Estimated by a model fitted to DFT

We ran estimated r²SCAN+rVV10 on L12 ScRh₃(110) on top of cubic VH₂(111) and found that its work of separation per unit area is 3.32 J/m^2.
When cubic HoTl(100) on top of monoclinic LaTaO₄(001) is calculated with estimated r²SCAN+rVV10 (remark: this method failed a lab check: work of separation), the work of separation per unit area is 1.81 J/m^2.
When orthorhombic Ag₂SeO₄(011) on top of orthorhombic LaYO₃(001) is calculated with estimated r²SCAN+rVV10, the work of separation per unit area is 1.52 J/m^2.
When cubic SrHg(110) on top of ilmenite-type CaSnO₃(10-14) is calculated with estimated r²SCAN+rVV10 (remark: this method failed a lab check: work of separation), the work of separation per unit area is 1.72 J/m^2.
We ran estimated r²SCAN+rVV10 on rock-salt MgO(100) on top of columbite MgNb₂O₆(100) and found that its work of separation per unit area is 1.13 J/m^2.
We ran estimated r²SCAN+rVV10 on tetragonal Sr₄As₂O(001) on top of orthorhombic SrSi₆N₈(100) and found that its work of separation per unit area is 2.04 J/m^2.
We ran estimated r²SCAN+rVV10 on a Cu(111) coating on PtSi(111) (remark: this method has passed no lab check, and failed one on pairs that react) and found that its interface separation energy is 2.74 J/m^2.
When hexagonal YGa₂(11-20) on top of cubic Cu₃VS₄(110) is calculated with estimated r²SCAN+rVV10 (remark: this method failed a lab check: work of separation), the work of separation per unit area is 1.69 J/m^2.
We ran estimated r²SCAN+rVV10 on rhombohedral Sb(0001) on top of cubic TiW(100) [bcc (100)] and found that its work of separation per unit area is 2.39 J/m^2.
When hexagonal Pd₂Ge(10-10) on top of tetragonal Hf₅Te₄(110) is calculated with estimated r²SCAN+rVV10, the work of separation per unit area is 1.88 J/m^2.
We ran estimated r²SCAN+rVV10 on I-42d CuAlS2(110) on F-43m AlSb(110) and found that its work of separation per unit area is 0.5 J/m^2.
When orthorhombic BaZnOS(010) on top of monoclinic In₆S₇(001) is calculated with estimated r²SCAN+rVV10, the work of separation per unit area is 0.54 J/m^2.
We ran estimated r²SCAN+rVV10 on a Sc(0001) coating on CaMoO₄(112) (remark: this method failed a lab check: a work of adhesion's change between two substrates) and found that its interface separation energy is 2.9 J/m^2.
When fcc Al(111) on top of hexagonal Co(10-10) is calculated with estimated r²SCAN+rVV10, the work of separation per unit area is 3.8 J/m^2.
When TiSi₂(021) [Cmcm] on top of rhombohedral LaCuO₂(01-12) is calculated with estimated r²SCAN+rVV10 (remark: this method failed a lab check: work of separation), the work of separation per unit area is 1.44 J/m^2.
We ran estimated r²SCAN+rVV10 on tetragonal Ti₅Si₄(001) on top of rhombohedral AgInO₂(01-12) (remark: this method failed a lab check: work of separation) and found that its work of separation per unit area is 3.22 J/m^2.